# Machine-learning estimates for real and hypothetical materials

When monoclinic Y<sub>2</sub>Hf<sub>2</sub>NbN<sub>6</sub> (C2/m) is calculated with ML-DFT-r2SCAN, the bulk modulus B<sub>0</sub> is 200 GPa.
We ran ML-DFT-r2SCAN on tetragonal Na<sub>3</sub>SrSn<sub>4</sub>O<sub>12</sub> (P4<sub>2</sub>mc) and found that its bulk modulus B<sub>0</sub> is 131 GPa.
When monoclinic Sc<sub>3</sub>Ge<sub>2</sub> (Cm) is calculated with ML-DFT-r2SCAN, the bulk modulus B<sub>0</sub> is 86 GPa.
When trigonal Sc<sub>2</sub>Ga<sub>3</sub>Ni<sub>11</sub>Bi<sub>2</sub>Se<sub>3</sub> (P3m1) is calculated with ML-DFT-PBEsol, the bulk modulus B<sub>0</sub> is 71 GPa.
When tetragonal Sr<sub>4</sub>LaMn<sub>3</sub> (P4/mmm) is calculated with ML-DFT-r2SCAN, the bulk modulus B<sub>0</sub> is 21.4 GPa.
We ran ML-DFT-r2SCAN on rhombohedral Mn<sub>2</sub>AlC (R3m) and found that its bulk modulus B<sub>0</sub> is 148 GPa.
We ran ML-r2SCAN+U on monoclinic Ti<sub>17</sub>O<sub>24</sub>As<sub>6</sub> (C2) and found that its bulk modulus B<sub>0</sub> is 108 GPa.
We ran ML-DFT-r2SCAN on trigonal KTi4Mo2N7 (P-3m1) and found that its bulk modulus B<sub>0</sub> is 227 GPa.
We ran ML-r2SCAN+rVV10 on orthorhombic RbHgP (Pnma) and found that its bulk modulus B<sub>0</sub> is 22.8 GPa.
When cubic MnCoIrAl (F-43m) is calculated with ML-DFT-r2SCAN, the bulk modulus B<sub>0</sub> is 202 GPa.
We ran ML-r2SCAN+rVV10 on cubic ZrMo<sub>2</sub>O<sub>8</sub> (P2<sub>1</sub>3) and found that its bulk modulus B<sub>0</sub> is 88 GPa.
When monoclinic Sc<sub>3</sub>AlGa<sub>3</sub>Te<sub>3</sub>As<sub>2</sub> (C2/c) is calculated with ML-DFT-r2SCAN, the bulk modulus B<sub>0</sub> is 58 GPa.
When cubic Be<sub>2</sub>Al<sub>3</sub>GaSi<sub>6</sub>N<sub>12</sub> (P-43m) is calculated with ML-DFT-r2SCAN, the bulk modulus B<sub>0</sub> is 223 GPa.
When Sr3Ti3Fe7Co7C4 (Cmmm) is calculated with ML-DFT-r2SCAN, the bulk modulus B<sub>0</sub> is 121 GPa.
We ran ML-DFT-r2SCAN on monoclinic LiUVO<sub>6</sub> (P2<sub>1</sub>/c) and found that its bulk modulus B<sub>0</sub> is 45.0 GPa.
We ran ML-r2SCAN+rVV10 on rhombohedral ZrAsBi<sub>4</sub> (R-3m) and found that its bulk modulus B<sub>0</sub> is 38.5 GPa.